# Machine-learning estimates for materials that may not exist (not first-principles results)

We ran ML-r²SCAN+rVV10 on Rb$_{3}$KTl$_{4}$Cl$_{8}$ (No. 166) and found that its conduction-band effective mass is 0.56 m_e.
We ran ML-r²SCAN+rVV10 on SeO$_{2}$Cl$_{2}$ (No. 92) and found that its conduction-band effective mass is 1.96 m_e.
When Gd$_{2}$TeS$_{2}$ (No. 71) is calculated with ML-r2SCAN, the isotope-pure κ$_{ph}$ at T = 300 K, averaged over directions (BTE, r2SCAN) is 3.9 W/m-K.
We ran ML-RPBE on a (010) slab of Ti$_{2}$AgAl (No. 71) and found that its H adsorption energy (RPBE) is -0.68 eV.
When Cd$_{6}$O$_{5}$F$_{7}$ (No. 1) is calculated with ML-HSE06, the predicted band gap is 2.09 eV.
We ran an ML model of a dielectric-dependent hybrid with spin–orbit coupling on the junction between Ag$_{0.5}$Na$_{0.5}$TaO$_{3}$ and LaLu$_{0.75}$Sc$_{0.25}$O$_{3}$ (substrate: Ba$_{0.5}$Sr$_{0.5}$Zr$_{0.25}$Ti$_{0.75}$O$_{3}$(001)) (remark: this method failed a lab check) and found that its CBO (LaSc$_{0.25}$Lu$_{0.75}$O$_{3}$ − Na$_{0.5}$Ag$_{0.5}$TaO$_{3}$) is 2.99 eV.
We ran ML-r2SCAN on amorphous Mo47Sc31Si22 oxide (remark: a learned potential made the glass) and found that its low-frequency dielectric constant is 11.4.
When a P-site vacancy in Be$_{2}$PN$_{3}$ (No. 36) (at the defect's most favorable μ limit) is calculated with ML-r²SCAN with HSE06 band edges (remark: further charges may be stable), the defect formation energy at mid-gap is 6.35 eV.
When Ti3Te4Se2 (P3m1) is calculated with ML-r²SCAN+rVV10, the ΔE$_{f}$ is -0.96 eV/atom.
When a dilute Zn solute in Ti (No. 194) is calculated with ML-r2SCAN, the E$_{sol}$ relative to the pure solute element is -0.25 eV.
When a (110) slab of Ba$_{2}$Sr$_{5}$ (No. 15) is calculated with ML-r2SCAN, the E$_{vac}$ − E$_{F}$ is 2.44 eV.
When NbCrC$_{2}$ (No. 166) is calculated with ML-r2SCAN, the shear modulus of elasticity is 193 GPa.
We ran ML-r2SCAN on a neutral O-site vacancy in Ta$_{2}$Te$_{4}$O$_{13}$ (No. 2) (μ_O at the O-rich limit) and found that its formation enthalpy is 3.00 eV.
When Ti$_{2}$Hg$_{3}$B$_{4}$N$_{2}$O$_{10}$ (No. 2) is calculated with ML-r²SCAN+rVV10, the bulk elastic modulus is 82 GPa.
When La$_{2}$Cu$_{3}$CoAs$_{4}$ (No. 115) is calculated with ML-r2SCAN, the plasma frequency is 3.40 eV.
We ran ML-r²SCAN+rVV10 on amorphous Ta74Mg15Zn11 oxide (remark: a learned potential made the glass) and found that its modulus of elasticity is 98 GPa.
We ran ML-HSE06 on substitutional Fe on the Mg site in Li$_{2}$MgSiS$_{4}$ (No. 7) (remark: further charges may be stable) and found that its ε(0/−) − E$_{v}$ is 3.80 eV.
We ran ML-r²SCAN+rVV10 on Ba$_{6}$Ge$_{2}$NF (No. 14) and found that its ΔE$_{f}$ is -1.21 eV/atom.
When amorphous N71Nb19B10 is calculated with ML-r2SCAN (remark: a learned potential made the glass; the modulus is about 15% above a fully relaxed glass's), the modulus of elasticity is 96 GPa.
We ran ML-r²SCAN+rVV10 on amorphous 69HfO$_{2}$-26GeO$_{2}$-5SiO$_{2}$ (mol%) (remark: a learned potential made the glass) and found that its formation energy relative to the pure elements is -3.16 eV/atom.
When amorphous 60.1HfO$_{2}$-36.3SiO$_{2}$-3.6Al$_{2}$O$_{3}$ (mol%) is calculated with ML-r²SCAN with HSE06's shift (remark: a learned potential made the glass; this method failed a lab check), the predicted E$_{Tauc}$ is 5.84 eV.
We ran ML-r²SCAN+rVV10 on amorphous Hf84Fe10Ta6 oxide (remark: a learned potential made the glass) and found that its formation energy relative to the pure elements is -3.56 eV/atom.
When a (110) slab of Mg$_{2}$BaP$_{2}$ (No. 36) is calculated with ML-RPBE, the O adsorption energy (RPBE) is -0.15 eV.
When a (001) slab of SrCu$_{2}$O$_{4}$ (No. 128) is calculated with ML-r2SCAN, the E$_{surf}$ is 0.60 J/m2.
We ran ML-r2SCAN on SrNdGaO$_{4}$ (No. 39) and found that its ΔE$_{f}$ is -2.99 eV/atom.
When ordered Sn$_{1.2}$Ge$_{1.8}$P$_{4}$ (No. 4) is calculated with ML-r²SCAN+rVV10, the conduction-band effective mass is 0.47 m_e.
We ran ML-r²SCAN+rVV10 with HSE06 band edges on a LaB$_{6}$ (111) contact on Sb$_{2}$TeSe$_{2}$ (0001) (remark: this method failed a lab check) and found that its n-type SBH is -0.35 eV.
We ran ML-r²SCAN with HSE06's shift on amorphous Te$_{9}$Al$_{24}$Se$_{67}$ (remark: a learned potential made the glass; this method failed a lab check) and found that its predicted E$_{Tauc}$ is 1.42 eV.
When amorphous Zr$_{0.67}$Si$_{0.17}$Sr$_{0.09}$Hf$_{0.07}$O$_{1.12}$N$_{0.527}$ is calculated with ML-r²SCAN with HSE06's shift (remark: a learned potential made the glass; this method failed a lab check), the predicted E$_{Tauc}$ is 3.58 eV.
We ran ML-r²SCAN+rVV10 on Sn (100) deposited on fluorite-type PbF$_{2}$ (111) (remark: this method failed a lab check) and found that its reversible work per unit area to separate the interface into two free surfaces is 0.38 J/m2.
When RuO3 (Pnma) is calculated with ML-r²SCAN+rVV10, the ΔE$_{f}$ is -0.84 eV/atom.
We ran ML-r2SCAN on a (0001) slab of NiGeAsO$_{6}$ (No. 163) and found that its E$_{vac}$ − E$_{F}$ is 6.61 eV.